Surrogate-model predictions

HfO2 in Pca21, Ti on the Hf site complexed with In on the Hf site by ML-HSE06 hybrid DFT → binding energy E_b (positive if bound) for (In_Hf–Ti_Hf)²⁻ from In_Hf⁻ + Ti_Hf⁻ -0.1 eV
MgO, P on the Mg site complexed with C on the Mg site by surrogate HSE06 hybrid DFT (remark: shallow levels aren't counted) → E(3+/5+) - E_VBM 1.89 eV
monoclinic ZrO2 in P21/c, Zn on the Zr site complexed with Nb on the Zr site by ML-HSE06 hybrid DFT → binding energy E_b (positive if bound) for n-type limit, E_F = E_c -0.23 eV
cubic Y2O3, N interstitial complexed with Si on the Y site by surrogate HSE06 hybrid DFT → binding energy E_b (positive if bound) for (Si_Y–N_i)⁴⁺ from Si_Y²⁺ + N_i²⁺ 1.07 eV